Surrogate-model predictions

Formula & Case & Method & Remark & (0/-1) level measured from the valence band maximum [eV] \\
\hline
bixbyite In2O3 & missing indium atom paired with an oxygen interstitial & estimated HSE06 & shallow levels aren't counted & 2.04 \\